Machine-learning estimates, not calculations

formula, functional, remark, result
Mo2N(001) grown on Mg(10-11), ML-r2SCAN+rVV10, -, ideal work of separation (W_sep) 2.64 J/m2
Fd-3m LiGa(100) on Pnma NiSi(111), ML-r2SCAN+rVV10, -, ideal work of separation (W_sep) 2.5 J/m2
V(110) grown on Pd20Te7(01-12), ML-r2SCAN+rVV10, -, ideal work of separation (W_sep) 3.87 J/m2
TiSi2(021) (Cmcm) grown on GaAs(110), ML-r2SCAN+rVV10, this method failed a lab check: work of separation, ideal work of separation (W_sep) 1.2 J/m2
ReB2(10−10) (rhenium diboride type) covered by In(101), ML-r2SCAN+rVV10, "this method has passed no lab check, and failed one on pairs that react", separation work 2.52 J/m2
RbI(100) grown on AlGaAs2(001) [zincblende (100)], ML-r2SCAN+rVV10, -, ideal work of separation (W_sep) 0.29 J/m2
TiN(100) grown on PtS(110), ML-r2SCAN+rVV10, this method failed a lab check: work of separation, ideal work of separation (W_sep) 1.56 J/m2
Ni3P(110) grown on In(001), ML-r2SCAN+rVV10, -, ideal work of separation (W_sep) 1.94 J/m2
Au(111) grown on Cu3PSe4(010), ML-r2SCAN+rVV10, this method failed a lab check: work of separation, ideal work of separation (W_sep) 0.86 J/m2
tetragonal YSi2(001) grown on CuSbS2(001), ML-r2SCAN+rVV10, this method failed a lab check: work of separation, ideal work of separation (W_sep) 0.92 J/m2
HfH2(101) grown on Nb(110), ML-r2SCAN+rVV10, -, ideal work of separation (W_sep) 3.43 J/m2
Si2N2O(110) grown on ZnCr2O4(110), ML-r2SCAN+rVV10, -, ideal work of separation (W_sep) 2.06 J/m2
LaGaO3(100) (orthorhombic perovskite type) covered by Cu(001), ML-r2SCAN+rVV10, this method failed a lab check: a work of adhesion's change between two substrates, separation work 1.26 J/m2
PdTe2(0001) grown on LaPb3(111), ML-r2SCAN+rVV10, -, ideal work of separation (W_sep) 1.11 J/m2
PdTe(10-10) grown on Nb3Al2C(110), ML-r2SCAN+rVV10, -, ideal work of separation (W_sep) 2.55 J/m2
MoSe2(0001) grown on SrY2O4(100), ML-r2SCAN+rVV10, -, ideal work of separation (W_sep) 0.4 J/m2
Y2BiO2(103) grown on Ti(0001), ML-r2SCAN+rVV10, -, ideal work of separation (W_sep) 2.62 J/m2
Sb2Te2Se(0001) grown on hexagonal ZnS(10-10) [4H polytype], ML-r2SCAN+rVV10, -, ideal work of separation (W_sep) 0.26 J/m2
Mo(100) grown on YP(100), ML-r2SCAN+rVV10, -, ideal work of separation (W_sep) 2.66 J/m2
Pbam Ru5Si3(110) on P63/mmc Ho(0001), ML-r2SCAN+rVV10, -, ideal work of separation (W_sep) 4.18 J/m2
P4/nmm TaMoN(001) on I41/amd Zr9S2(001), ML-r2SCAN+rVV10, -, ideal work of separation (W_sep) 2.96 J/m2
NbTe4(100) grown on AgCd2GaS4(100), ML-r2SCAN+rVV10, this method failed a lab check: work of separation, ideal work of separation (W_sep) 0.48 J/m2
Ta2C(0001) grown on RuAl2(001), ML-r2SCAN+rVV10, this method failed a lab check: work of separation, ideal work of separation (W_sep) 4.64 J/m2
HfTe2(0001) grown on ScPt(110), ML-r2SCAN+rVV10, -, ideal work of separation (W_sep) 1.14 J/m2
In(001) grown on NiSi2(111), ML-r2SCAN+rVV10, -, ideal work of separation (W_sep) 1.43 J/m2
Cr2AlC(0001) grown on Pt2Ge(11-21), ML-r2SCAN+rVV10, -, ideal work of separation (W_sep) 4.43 J/m2
TiN(001) on LaInO3(100) (orthorhombic perovskite structure), ML-r2SCAN+rVV10, this method failed a lab check: a work of adhesion's change between two substrates, separation work 1.95 J/m2
P6/mmm TaB2(10-12) on Fm-3m NaI(100), ML-r2SCAN+rVV10, this method failed a lab check: work of separation, ideal work of separation (W_sep) 0.72 J/m2
Rh(100) grown on MnPd(110), ML-r2SCAN+rVV10, -, ideal work of separation (W_sep) 4.21 J/m2
TaB(010) grown on MnF2(110), ML-r2SCAN+rVV10, this method failed a lab check: work of separation, ideal work of separation (W_sep) 2.2 J/m2
Sc3InN(100) grown on TiN(100), ML-r2SCAN+rVV10, -, ideal work of separation (W_sep) 1.55 J/m2
AlN(10−10) (wurtzite type) covered by Os(0001), ML-r2SCAN+rVV10, this method failed its lab check, separation work 2.95 J/m2